Q: What does ML-r2SCAN with HSE06's shift give for amorphous Si60B36P4 oxide (remark: a learned potential made the glass; this method failed a lab check)?
A: The predicted Tauc optical gap is 8.19 eV.

Task: estimate the ML-r2SCAN with HSE06's shift result for amorphous Si17.7Zr11.3Y11.3O29.9N29.9 (remark: a learned potential made the glass; this method failed a lab check).
Answer: predicted Tauc optical gap 3.64 eV

Q: What does ML-r2SCAN with HSE06's shift give for amorphous C65La26Al9 oxide (remark: a learned potential made the glass; this method failed a lab check)?
A: The predicted Tauc optical gap is 6.23 eV.

Q: What does ML-r2SCAN with HSE06's shift give for amorphous gallium-germanium-selenium (26 at.% Ga, 26 at.% Ge and 48 at.% Se) (remark: a learned potential made the glass; this method failed a lab check)?
A: The predicted Tauc optical gap is 1.03 eV.

Q: What does ML-r2SCAN with HSE06's shift give for amorphous Al49Si27Li24 oxide (remark: a learned potential made the glass; this method failed a lab check)?
A: The predicted Tauc optical gap is 6.06 eV.

Q: What does ML-r2SCAN with HSE06's shift give for amorphous Si29.5Zn12O33.3N25.1 (remark: a learned potential made the glass; this method failed a lab check)?
A: The predicted Tauc optical gap is 4.20 eV.

Q: What does ML-r2SCAN with HSE06's shift give for amorphous antimony-tellurium (63 at.% Sb and 37 at.% Te) (remark: a learned potential made the glass; this method failed a lab check)?
A: The predicted Tauc optical gap is 0.33 eV.

Task: estimate the ML-r2SCAN with HSE06's shift result for amorphous Ta29.3La10.3O4.2N56.2 (remark: a learned potential made the glass; this method failed a lab check).
Answer: predicted Tauc optical gap 2.97 eV